Properties predicted by machine learning

Ba$_2$YPuO$_6$ (No. 87), at 300 K
functional: ML-r2SCAN+U
isotope-pure lattice thermal conductivity (LTC): 1.97 W m-1 K-1

ThO$_2$ (No. 154)
functional: ML-r2SCAN+rVV10
modulus of elasticity in shear: 84 GPa

BePt(CN)6 (Fm-3m)
functional: ML-r2SCAN and HSE06
total (electronic + ionic) dielectric constant: 3.62

glassy Ge$_{0.86}$As$_{0.14}$
functional: ML-r2SCAN+rVV10
remark: a learned potential made the glass
formation energy relative to the pure elements: 0.17 eV/atom

HfAl$_2$Ga$_2$FePt$_4$ (No. 123)
functional: ML-r2SCAN meta-GGA
predicted band-gap energy: 0.00 eV

interface of In$_{0.5}$Al$_{0.1875}$Ga$_{0.3125}$As with In$_{0.4375}$Ga$_{0.5625}$As, pseudomorphic on GaAs(001)
functional: ML-HSE06 + spin-orbit coupling
remark: this method failed a lab check
valence band offset (In$_{0.5}$Al$_{0.1875}$Ga$_{0.3125}$As relative to In$_{0.4375}$Ga$_{0.5625}$As): -0.10 eV

amorphous Y33Ta25Se21Al21 oxide
functional: ML-r2SCAN meta-GGA
remark: a learned potential made the glass
predicted E$_g$ (with band tails): 3.66 eV

amorphous Si82Sc12Ti5Ta1 oxynitride with 37% N
functional: an ML model of a learned potential
density (d): 2.84 g/cc

Zr(PO$_4$)H (No. 12)
functional: ML-r2SCAN meta-GGA
effective hole mass: 3.19 m₀

BaSrCoSb$_2$ (No. 12), (131) facet
functional: ML-r2SCAN meta-GGA
electron work function: 3.29 eV

V (No. 141), dilute solid solution of silicon
functional: ML-r2SCAN meta-GGA
E$_{sol}$ relative to the pure solute element: -1.62 eV

Ba$_2$Nb$_5$O$_9$(001)/cubic HfO$_2$(111), fit 2
functional: ML-r2SCAN+rVV10
remark: this method failed a lab check
W$_{sep}$: 0.98 J/m^2

Sc(OH)F$_2$·5H$_2$O (No. 2)
functional: ML-r2SCAN+rVV10
formation energy: -1.64 eV/atom

glassy Hf$_{0.39}$Si$_{0.35}$Ti$_{0.26}$O$_2$
functional: ML-r2SCAN meta-GGA
remark: a learned potential made the glass
zero-frequency dielectric constant: 12.6

Li$_7$TlAg$_{32}$F$_{40}$ (No. 1), magnesium dopant on a lithium site (Mg$_{\mathrm{Li}}$)
functional: ML-r2SCAN with HSE06 band edges
remark: further charges may be stable
charge-state transition level (1-/0) referenced to the VBM: 1.94 eV

Co$_2$Be$_3$Si (No. 99)
functional: ML-r2SCAN meta-GGA
formation energy: -0.23 eV/atom

Ti3Zr2Ag (P4/mmm)
functional: ML-r2SCAN meta-GGA
modulus of elasticity in shear: 38.9 GPa

Be$_2$VN$_3$ (No. 1), nitrogen-on-beryllium antisite (N$_{\mathrm{Be}}$)
functional: ML-DD-RSH-CAM
remark: further charges may be stable
charge-state transition level (1-/0) referenced to the VBM: 2.21 eV

CsV(CO$_3$)F (No. 189)
functional: ML-r2SCAN meta-GGA
remark: without LO-TO splitting
top zone-centre optical mode: 1576 cm^-1

glassy GeYO$_x$N$_y$ (Ge:Y = 65:35, O:N = 83:17)
functional: an ML model of a learned potential
density (d): 4.41 g/cc

delafossite-type PdCoO$_2$(01$\bar{1}$2) covered by Sb(0001)
functional: ML-r2SCAN+rVV10
remark: this method failed a lab check
W$_{sep}$: 0.84 J/m^2

MgPb2Si4O12 (C2)
functional: ML-HSE06 hybrid DFT
predicted band-gap energy: 2.78 eV

PuPaH$_2$Cl$_9$ (No. 100), (110) facet
functional: ML-r2SCAN meta-GGA
VBM depth below vacuum: 6.69 eV

Cs33Ti9O34 (R3)
functional: ML-r2SCAN meta-GGA
clamped-ion dielectric permittivity ε(∞): 3.27

crystalline IrW/a-Al$_2$O$_3$, interfacial oxygen 4.5 nm⁻²
functional: ML-r2SCAN meta-GGA
remark: a learned potential made the glass; this method failed a lab check
gate electrode EWF: 5.18 eV

NdSnO3 (Pnma), (100) surface, from the bulk band edges
functional: ML-r2SCAN+U
remark: 4f levels left out
VBM depth below vacuum: 4.68 eV

tetragonal YSi$_2$(001)/SrTe(100) interface
functional: ML-r2SCAN+rVV10 with HSE06 band edges
remark: this method failed a lab check
E$_c$ − E$_F$ at the interface: 1.26 eV

glassy Ca$_{0.47}$Zr$_{0.35}$Si$_{0.18}$O$_{1.53}$
functional: ML-r2SCAN+rVV10
remark: a learned potential made the glass
formation energy relative to the pure elements: -3.40 eV/atom

SrAgAsO$_4$ (No. 74)
functional: ML-r2SCAN meta-GGA
clamped-ion dielectric permittivity ε(∞): 3.45

Al-terminated 211 MAX-type Ti$_2$AlC(0001) covered by Cu(001)
functional: ML-r2SCAN+rVV10
remark: this method failed a lab check
W$_{sep}$: 3.42 J/m^2

Cd$_2$BeTe$_3$ (No. 14)
functional: ML-r2SCAN+rVV10
formation energy: -0.43 eV/atom

monolayer antimonene on Tl(10-10)
functional: ML-r2SCAN+rVV10
energy per unit area to separate the interface into unrelaxed slabs: 0.44 J/m^2